# Predictions of a model fitted to DFT for known or invented materials (not simulated directly)

When GeHKN₂ (0 1 1) (space group P2₁2₁2₁) (from the bulk band edges) is calculated with ML-r2SCAN+rVV10, the ionization energy is 3.8 eV.
We ran ML-HSE06 on the (110) surface of Hf3O3N2 (space group Cm) (from the bulk band edges) and found that its ionization energy is 6.2 eV.